Approximate values from a learned model for real and hypothetical materials:

According to ML-r²SCAN, trigonal As2BaO6 (P-31m) (at a temperature of 300 K) has a lattice thermal conductivity along [001] of 6 W/m-K.
At the ML-r²SCAN level, La2ZnSiO6 (P1) (at 300 K) shows a lattice thermal conductivity along [001] of 2.4 W/m-K.
According to ML-r2SCAN+rVV10, monoclinic ordered AgGaTe1.5S0.5 (C2) (at a temperature of 300 K) has a lattice thermal conductivity along [001] of 0.8 W/m-K.
At the ML-r2SCAN+rVV10 level, tetragonal Sr3SnTe4 (strontium tin telluride) (P4/mmm) (at a temperature of 300 K) shows a lattice thermal conductivity along [001] of 2.0 W/m-K.
According to ML-r²SCAN, SrMnPF (P4/nmm) (at 300 K) has a lattice thermal conductivity along [001] of 5 W/m-K.
According to ML-r2SCAN+rVV10, triclinic K3NbS3Te (P1) (at a temperature of 300 K) has a lattice thermal conductivity along [001] of 0.5 W/m-K.
At the ML-r²SCAN level, orthorhombic AsGdO9Y4Zn (Imm2) (at a temperature of 300 K) shows a lattice thermal conductivity along [001] of 2.8 W/m-K.
At the ML-r²SCAN level, tetragonal SrCd2P2 (strontium cadmium phosphide) (I4/mmm) (at a temperature of 300 K) shows a lattice thermal conductivity along [001] of 1.6 W/m-K.